# Neural-network predictions (not calculations)

Within ML-r²SCAN, orthorhombic Ni5Rh3 intermetallic in Cmmm (remark: probably metallic, and in good metals electrons carry most of the heat) is found to have a glass limit of κ_lat of 1.30 W m-1 K-1.

orthorhombic NiC3O4N in Pbca was studied in ML-r²SCAN, where its glass limit of κ_lat equals 1.22 W m-1 K-1.

orthorhombic terbium platinum germanide (Tb2PtGe6) in Cmmm was studied in ML-r²SCAN (remark: probably metallic, and in good metals electrons carry most of the heat), where its glass limit of κ_lat equals 0.731 W m-1 K-1.

Within ML-r²SCAN, Sr3La4CuAs4F4 in Pm (remark: probably metallic, and in good metals electrons carry most of the heat) is found to have a glass limit of κ_lat of 0.635 W m-1 K-1.

Within ML-r²SCAN+rVV10, orthorhombic sodium gallium bromide (NaGaBr4) in P212121 is found to have a glass limit of κ_lat of 0.301 W m-1 K-1.

monoclinic nickel rhodium silicide (NiRhSi2) in Cm was studied in ML-r²SCAN (remark: probably metallic, and in good metals electrons carry most of the heat), where its glass limit of κ_lat equals 1.39 W m-1 K-1.

cubic Ca2Cu3Zn4 intermetallic in F-43m was studied in ML-r²SCAN (remark: probably metallic, and in good metals electrons carry most of the heat), where its glass limit of κ_lat equals 0.698 W m-1 K-1.

YScMg2Mn4 in R-3m was studied in ML-r²SCAN (remark: probably metallic, and in good metals electrons carry most of the heat), where its glass limit of κ_lat equals 0.825 W m-1 K-1.

PrPdBi in P-62m was studied in ML-r²SCAN (remark: probably metallic, and in good metals electrons carry most of the heat), where its glass limit of κ_lat equals 0.475 W m-1 K-1.

orthorhombic Ag5Y3 intermetallic in Cmmm was studied in ML-r²SCAN (remark: probably metallic, and in good metals electrons carry most of the heat), where its glass limit of κ_lat equals 0.514 W m-1 K-1.

orthorhombic La2GePd3 in Imm2 was studied in ML-r²SCAN (remark: probably metallic, and in good metals electrons carry most of the heat), where its glass limit of κ_lat equals 0.475 W m-1 K-1.

orthorhombic ordered Cs0.4Li0.6NiF3 in Cmcm was studied in ML-r²SCAN+U, where its glass limit of κ_lat equals 0.99 W m-1 K-1.

cubic neodymium molybdenum phosphide (NdMo4P12) in Im-3 was studied in ML-r²SCAN (remark: probably metallic, and in good metals electrons carry most of the heat), where its glass limit of κ_lat equals 1.38 W m-1 K-1.

Within ML-r²SCAN+rVV10, hexagonal scandium indium selenide (Sc2InSe) in P63/mmc (remark: probably metallic, and in good metals electrons carry most of the heat) is found to have a glass limit of κ_lat of 0.741 W m-1 K-1.

Within ML-r²SCAN, Mg3Rh2 in Immm (remark: probably metallic, and in good metals electrons carry most of the heat) is found to have a glass limit of κ_lat of 0.90 W m-1 K-1.

rhombohedral Sc8NP3S3 in R-3m was studied in ML-r²SCAN (remark: probably metallic, and in good metals electrons carry most of the heat), where its glass limit of κ_lat equals 1.32 W m-1 K-1.

Within ML-r²SCAN, cubic tantalum copper silicide (Ta6Cu16Si7) in Fm-3m (remark: probably metallic, and in good metals electrons carry most of the heat) is found to have a glass limit of κ_lat of 1.22 W m-1 K-1.

orthorhombic yttrium scandium nickel germanide (YSc2Ni4Ge4) in Immm was studied in ML-r²SCAN (remark: probably metallic, and in good metals electrons carry most of the heat), where its glass limit of κ_lat equals 1.18 W m-1 K-1.

Within ML-r²SCAN, rhombohedral Cu3Fe7Co2 intermetallic in R-3m (remark: probably metallic, and in good metals electrons carry most of the heat) is found to have a glass limit of κ_lat of 1.27 W m-1 K-1.

MnRh4S8 in C2/m was studied in ML-r²SCAN (remark: probably metallic, and in good metals electrons carry most of the heat), where its glass limit of κ_lat equals 0.93 W m-1 K-1.

Within ML-r²SCAN, tetragonal titanium manganese germanide (Ti2MnGe2) in P4/mbm (remark: probably metallic, and in good metals electrons carry most of the heat) is found to have a glass limit of κ_lat of 1.16 W m-1 K-1.

tetragonal Co3Pd2Pt intermetallic in P4/mmm was studied in ML-r²SCAN (remark: probably metallic, and in good metals electrons carry most of the heat), where its glass limit of κ_lat equals 1.01 W m-1 K-1.

Within ML-r²SCAN, monoclinic Ba8AlSn2 intermetallic in C2/m (remark: probably metallic, and in good metals electrons carry most of the heat) is found to have a glass limit of κ_lat of 0.241 W m-1 K-1.

Within ML-r²SCAN, tetragonal Ni2AgZn3 intermetallic in P4/mmm (remark: probably metallic, and in good metals electrons carry most of the heat) is found to have a glass limit of κ_lat of 0.94 W m-1 K-1.

Within ML-r²SCAN, orthorhombic Mg5Sn2 intermetallic in Ibam (remark: probably metallic, and in good metals electrons carry most of the heat) is found to have a glass limit of κ_lat of 0.592 W m-1 K-1.

RbEuPO4 in Pnma was studied in ML-r²SCAN, where its glass limit of κ_lat equals 0.820 W m-1 K-1.

tetragonal MgGeSO6 in P42nm was studied in ML-r²SCAN, where its glass limit of κ_lat equals 2.53 W m-1 K-1.

cubic osmium manganese silicide (Os2MnSi) in Fm-3m was studied in ML-r²SCAN (remark: probably metallic, and in good metals electrons carry most of the heat), where its glass limit of κ_lat equals 1.25 W m-1 K-1.

Y2ZrNbO in Pmmn was studied in ML-r²SCAN (remark: probably metallic, and in good metals electrons carry most of the heat), where its glass limit of κ_lat equals 0.821 W m-1 K-1.

La2Cu6Si in Fm-3m was studied in ML-r²SCAN (remark: probably metallic, and in good metals electrons carry most of the heat), where its glass limit of κ_lat equals 0.650 W m-1 K-1.

Within ML-r²SCAN, rhombohedral GdEr4Mg15 intermetallic in R-3m (remark: probably metallic, and in good metals electrons carry most of the heat) is found to have a glass limit of κ_lat of 0.621 W m-1 K-1.

monoclinic lanthanum manganese aluminum sulfide (La3MnAlS7) in Cc was studied in ML-r²SCAN, where its glass limit of κ_lat equals 0.677 W m-1 K-1.